formula, symmetry, case, theory, remark, result
KGdAuSe3, "Cmcm, No. 63", -, ML-r2SCAN+rVV10, -, plasma frequency 2.02 eV
PbZrO3 (lead zirconium oxide), "I4/m, No. 87", "native Zr interstitial, in the growth limit that most favours this defect", ML-r2SCAN with HSE06 band edges, further charges may be stable, formation energy with Fermi level in mid gap 1.83 eV
Rh(111) on Al2SiO5(001) (andalusite structure), -, -, ML-r2SCAN+rVV10, this method failed a lab check, work of separation 1.07 J/m²
Sr3Be4Ga15Ir2, "Immm, No. 71", -, ML-r2SCAN meta-GGA, -, plasma frequency 3.60 eV
Ca2CdAs2, "Cmc21, No. 36", "(100) surface, from the bulk band edges", ML-HSE06 hybrid DFT, -, ionization energy 4.14 eV
PrCo3B, Pm-3m, (110) surface, ML-r2SCAN meta-GGA, -, work function 3.50 eV
Fr3Cs28K8F39, "P-1, No. 2", -, "ML-r2SCAN, quasi-harmonic to first order", -, mean linear thermal expansion at 300 K by r2SCAN 28.0 10⁻⁶/K
TiH2Te2, C2/m, (201) surface, ML-r2SCAN+rVV10, -, work function 4.56 eV
Cu3CdFe4O12, Aem2, -, ML-r2SCAN+U, -, plasma frequency 1.11 eV
Y2C contact to H-terminated diamond (100), -, -, ML-r2SCAN meta-GGA, -, interface energy 1.18 J/m²
"β-Al0.25In0.5Ga1.25O3/β-(Al0.375Ga0.625)2O3 interface, (010) orientation, at the in-plane lattice constant of β-Ga2O3", -, -, an ML model of a dielectric-dependent hybrid with spin–orbit coupling, this method failed a lab check, hole barrier from the first layer into the second 0.12 eV
Y2Mn2NiB6, "Cmmm, No. 65", -, ML-r2SCAN meta-GGA, -, plasma frequency 2.24 eV
ZrS2 monolayer/CoSi2 (111) interface, -, -, ML-r2SCAN+rVV10 with HSE06 band edges, this method failed a lab check, electron barrier 0.40 eV
RbKCo, "Pnma, No. 62", (100) surface, ML-r2SCAN+rVV10, -, ionization energy 2.05 eV
CaAgCr2, "I4/mmm, No. 139", (001) surface, ML-r2SCAN meta-GGA, -, surface energy 0.86 J/m2
Si0.34375Ge0.65625/Ge0.90625Sn0.09375 on Si0.75Ge0.25(001), -, -, ML-HSE06 with spin–orbit coupling, this method failed a lab check, electron barrier from the first layer into the second 0.04 eV